Estimated by a model fitted to DFT

1. rutile SnO2, complex of substitutional Mg on the Sn site and substitutional C on the O site at nearest-neighbour separation: ML-HSE06 pair binding energy at total charge +4 5.44 eV
2. 4H-SiC, Sb_Si-Sc_Si pair: estimated HSE06 energy gain upon Sb_Si(+1) + Sc_Si(0) → Sb_Si–Sc_Si(+1) 0.03 eV
3. wurtzite BeO, single Y atom replacing Be paired with Ge substituting for Be at nearest-neighbour distance: estimated HSE06 pair binding energy for a Fermi level at mid-gap -0.44 eV
4. zinc-blende GaP, Cl interstitial beside an As atom occupying a Ga site: ML-estimated HSE06 binding energy (attraction positive) for As_Ga(+2) + Cl_i(+1) → As_Ga–Cl_i(+3) -0.59 eV